{"formula": "MgHf4N5", "sg": "I4/m", "xc": "ML-DFT (PBEsol)", "ΔHf [eV per atom]": -1.80}
{"formula": "Ag₅Ca₃Ge₅PrY₃", "sg": "P3m1, No. 156", "xc": "ML-DFT (r2SCAN)", "ΔHf [eV per atom]": -0.64}
{"formula": "Ag₃In₄LiSe₈", "sg": "P-4, No. 81", "xc": "ML-DFT (r2SCAN)", "ΔHf [eV per atom]": -0.65}
{"formula": "AuMo₂Y₃", "sg": "P6mm, No. 183", "xc": "ML-DFT (r2SCAN)", "ΔHf [eV per atom]": -0.16}
{"formula": "Pd₂VZn", "sg": "Cm, No. 8", "xc": "ML-DFT (r2SCAN)", "ΔHf [eV per atom]": -0.37}
{"formula": "ordered Cu₃Ta₀.₂Nb₀.₈S₄", "sg": "R3m, No. 160", "xc": "ML-r2SCAN+rVV10", "ΔHf [eV per atom]": -0.70}
{"formula": "WC-type rhenium mononitride", "xc": "ML-DFT (r2SCAN)", "ΔHf [eV per atom]": 0.09}
{"formula": "NNi₄Zr", "sg": "F-43m, No. 216", "xc": "ML-DFT (r2SCAN)", "ΔHf [eV per atom]": -0.46}
{"formula": "Al₂B₁₃Mg₄W₆", "sg": "R3, No. 146", "xc": "ML-DFT (r2SCAN)", "ΔHf [eV per atom]": -0.28}
{"formula": "GaIrS3", "sg": "P21/m", "xc": "ML-r2SCAN+rVV10", "ΔHf [eV per atom]": -0.59}
{"formula": "Au₉CaPtY₄", "sg": "I4mm, No. 107", "xc": "ML-DFT (r2SCAN)", "ΔHf [eV per atom]": -0.87}
{"formula": "Se₁₉Y₁₀", "sg": "P4₂/n, No. 86", "xc": "ML-r2SCAN+rVV10", "ΔHf [eV per atom]": -1.92}
{"formula": "K2Lu3Ga3AgF21", "sg": "P1", "xc": "ML-DFT (r2SCAN)", "ΔHf [eV per atom]": -3.44}
{"formula": "Mo₆Nb₅Zr", "sg": "Immm, No. 71", "xc": "ML-DFT (r2SCAN)", "ΔHf [eV per atom]": -0.07}
{"formula": "HfMgN₂", "sg": "P6₃/mmc, No. 194", "xc": "ML-DFT (r2SCAN)", "ΔHf [eV per atom]": -1.58}
{"formula": "Ga₂O₄V", "sg": "Imma, No. 74", "xc": "ML-r2SCAN+U", "ΔHf [eV per atom]": -2.17}